| formula | symmetry | functional | remark | result |
|---|---|---|---|---|
| trigonal Bi4GeTe7 | P-3m1, no. 164 | ML-r²SCAN+rVV10 | - | electron effective mass 0.235 m_0 |
| amorphous Zn47In27Ge26 oxide | - | ML-r²SCAN+rVV10 | a learned potential made the glass | Young's modulus of elasticity 90 GPa |